## TcLaLi2N4 (210) (Pmn2_1), from the bulk band edges
ML-r2SCAN results
ionization energy: 4.51 eV

## TaF5 (I4/m), (210) surface, from the bulk band edges
ML-HSE06 results
ionization energy: 12.06 eV

## CoAg2SiS4 (001) (I-42m), from the bulk band edges
ML-HSE06 results
ionization energy: 5.55 eV

## P2TeSe6 (10-14) (R3), from the bulk band edges
ML-r2SCAN results
ionization energy: 5.73 eV

## Bi2AlLi3 (101) (Ibam), from the bulk band edges
ML-r2SCAN+rVV10 results
ionization energy: 3.93 eV

## ZnF2 (101) (P4_2/mnm), from the bulk band edges
ML-HSE06 results
ionization energy: 9.74 eV

## ScWN3 (C2/c), (001) surface, from the bulk band edges
ML-r2SCAN results
ionization energy: 6.34 eV

## Ta2Bi2CaO9 (110) (C2/m), from the bulk band edges
ML-HSE06 results
ionization energy: 6.93 eV

## GaMnF5 (111) (C2/c), from the bulk band edges
ML-HSE06 results
ionization energy: 7.87 eV

## LaCaB5O10 (10-1) (P2_1/c), from the bulk band edges
ML-HSE06 results
ionization energy: 7.79 eV

## SrSn2O3 (C2/c), (110) surface, from the bulk band edges
ML-HSE06 results
ionization energy: 4.68 eV

## Al2(TeO4)3 (R-3), (10-14) surface, from the bulk band edges
ML-HSE06 results
ionization energy: 9.16 eV